Estimates, from a fitted model

Columns: ML-estimated lattice constant a [Å]; ML-estimated characteristic Debye temperature [K]; ML-estimated melting point [K]; ML-estimated elastic modulus [GPa]
tetragonal FeAg₂SnSe₄ [I-42m, no. 121], 5.842, 180, 970, 40.5
cubic LiClO₃ [P2₁3, no. 198], 6.139, 360, 500, 39.4
hexagonal ZrSiGe [P-6m2, no. 187], 3.946, 483, 1800, 217
trigonal Fe₂N₀.₆₃₆C₀.₁₆₃₂In₀.₀₄₀₈ [P-31m, no. 162], 5.724, 432, 1300, 198
hexagonal Mn₀.₉₇Fe₀.₀₃NiGe [P6₃/mmc, no. 194], 4.421, 372, 1200, 155
cubic KCs₂InF₆ [Fm-3m, no. 225], 9.51, 237, 1300, 43.3
rhombohedral Ag₀.₉₂₈K₁.₉₆₆₅Cs₀.₁₀₃₅ErCl₆ [R-3, no. 148], 10.72, 180, 850, 24.1
rhombohedral Cu(Mo₃S₄)₂ [R-3, no. 148], 9.38, 300, 1500, 96
hexagonal CsPrO₂ [P6₃/mmc, no. 194], 3.651, 272, 1900, 96
rhombohedral Sr₇Ru₄Br₂O₁₅ [R-3m, no. 166], 5.402, 341, 1800, 104
tetragonal BaSiAg₂S₄ [I-42m, no. 121], 6.73, 223, 1300, 48.7
tetragonal V₃Ge₂ [P4/mbm, no. 127], 8.33, 482, 1800, 225
cubic Sc₆Si₂PtO₉ [Fm-3m, no. 225], 8.33, 534, 2200, 209
L21 SiVRu₂, 5.839, 481, 2200, 326
cubic Ce₀.₉₅Yb₀.₀₅ [Fm-3m, no. 225], 7.68, 134, 790, 31.1
AlSiSe3 [R-3], 6.40, 231, 1100, 52
tetragonal Fe₀.₅₅Co₀.₄₅Sb₂O₄ [P4₂/mbc, no. 135], 8.66, 266, 1100, 58
rhombohedral K₂₁Tl₃P₁₂O₁₆ [R-3c, no. 167], 11.89, 254, 960, 36.0
tetragonal NiPd₂Ti [P4/mmm, no. 123], 3.903, 406, 1700, 244
hexagonal NaCaCClO₃ [P-6m2, no. 187], 5.531, 393, 1300, 56
tetragonal Zr₂AlSn₃ [P-4m2, no. 115], 4.734, 329, 1600, 149
hexagonal ZrSe [P-6m2, no. 187], 3.549, 404, 2400, 193
cubic Cs₂HfBr₆ [Fm-3m, no. 225], 10.66, 121, 1100, 17.5
In2CoSe4 [P-42m], 5.639, 200, 1300, 46.1
tetragonal Ca₃Ag₂ [P4/mbm, no. 127], 8.70, 205, 860, 33.1
tetragonal SmTl₂IO₄ [P4/mmm, no. 123], 4.586, 196, 1200, 57
cubic Pb₂Pt₂S₆Cl [Fd-3m, no. 227], 9.77, 191, 1000, 53
hexagonal Cr₇B₃ [P6₃mc, no. 186], 5.519, 802, 2100, 449
Sr3As2O8 [R-3c], 5.809, 386, 1800, 105
PbFCl-type EuFI, 4.443, 179, 1200, 43.2
rhombohedral Tb₂Zn₂B₅ [R-3m, no. 166], 5.059, 530, 1900, 246
Sr2.7Ba4.3Co6O18 [P-3c1], 7.50, 359, 1500, 130